These calculated values have been blurred a little, so none is exact

rutile SnO2, Nb on the Sn site next to Sb replacing a Sn atom
functional: approximate HSE06
pair binding energy at total charge +1: -0.3 eV